1. PdSiF6 in R-3, 300 K: ML-r²SCAN lattice thermal conductivity without isotope scattering 8.4 W/(m K)
2. Ti2Br5 in Pnma, 300 K: ML-r²SCAN lattice thermal conductivity without isotope scattering 1.26 W/(m K)
3. ZnHgTe2 in I-42d, 300 K: ML-r2SCAN+rVV10 lattice thermal conductivity without isotope scattering 1.05 W/(m K)
4. Li2CeNdO4 in I-42m, at 300 K: ML-r²SCAN lattice thermal conductivity without isotope scattering 3.7 W/(m K)